Please note that all values here are machine-learned estimates of the indicated method's results, not actual calculations or measurements. Some random noise has been added.

Question: For Mg on a host lattice site placed at the HfNi2Si2-on-Si(111) interface (remark: an idealized interface), what is the minimum segregation energy (interface minus semiconductor interior, at the most favourable site) in surrogate r2SCAN? Answer: -2.6 eV.
When the In2V cluster in Si after capturing interstitial Mo is treated with surrogate HSE06, the capture energy (drop in energy on adding one neutral interstitial to the neutral cluster) is 1.7 eV.
Entry for an interface holding C at a coverage of 1/4 ML between Mo(110) and Ru-ended caesium chloride-type RuSi(111) (remark: this method has passed no lab check, and failed one on pairs that react): surrogate r2SCAN+rVV10 relaxed work of adhesion = about 3.8 J/m2.
The surrogate r2SCAN functional places the work of separation (relaxed separated slabs minus the joined interface, per unit area, with the impurity on its preferred side) for an overlayer of In(101) on Nb-ended aluminium diboride-type NbB2(0001) with 6.7e14 atoms/cm² of C at the buried interface (remark: not checked against measurements) at 2.2 J/m2.
Property: segregation energy per atom (most stable interface position minus a position inside the semiconductor); system: an extra C atom between lattice sites at an interface site in the amorphous HfTiO4/Si(001) stack (remark: an idealized interface; a learned potential made the glass); surrogate r2SCAN value: about -1.15 eV.
Applied to germanium with one H atom in place of a host Ge atom sitting right next to one Al atom in an interstitial position, surrogate HSE06 gives the binding energy (drop in energy from two distant neutral defects to one neutral pair) as 4.0 eV.
Note that the surrogate r2SCAN interface segregation energy (lowest-energy interface site minus semiconductor bulk site) for interstitial N at the buried interface of LaSe-covered Si(111) (remark: an idealized interface) is -3.08 eV.
Result for the 1NN complex of an extra Ru atom between lattice sites with the As_O substitutional defect in wurtzite BeO, surrogate HSE06 level, pair stabilization energy (energy saved by combining two neutral defects into a neutral complex): about 5.2 eV.
With the surrogate r2SCAN functional, the interface segregation energy (referenced to the dopant inside the semiconductor, negative if the best interface site attracts it) for Yb on Ge(111) with one Pt atom in an interstitial position at the interface (remark: an idealized interface) works out to about -3.15 eV.
The surrogate HSE06 data give the binding energy (cost of moving the two defects far apart, all species neutral) for an adsorbed Al atom and an added Ru atom on top of the layer in adjacent positions in the monolayer WSe2 lattice as 1.8 eV.
For FeSi-type CoSi(001) coated with Rh(111), with O at a coverage of 1/2 ML at the boundary (remark: this method has passed no lab check, and failed one on pairs that react), the surrogate r2SCAN+rVV10 relaxed work of adhesion is 2.1 J/m².
The surrogate r2SCAN value of the relaxed work of separation for the Al(111)/Si3N4(10-10) (β-silicon nitride structure) boundary decorated with P at 0.14 monolayer coverage (remark: not checked against measurements) is about 2.3 J/m2.
Q: What is the surrogate HSE06 neutral complex binding energy for the Fe interstitial next to interstitial Cl in Ge? A: about 0.93 eV.
The relaxed separation work obtained with surrogate r2SCAN+rVV10 for Pt(111)/rutile-type IrO2(110) with S at a coverage of 1/2 ML between film and substrate (remark: this method has passed no lab check, and failed one on pairs that react) is about 1.06 J/m2.
As for the Ru(0001)-on-PbO(001) (litharge structure) interface carrying Ti impurities at 4.2e14 cm⁻² (remark: not checked against measurements), the relaxed separation energy per unit area with surrogate r2SCAN comes out at 1.22 J/m².
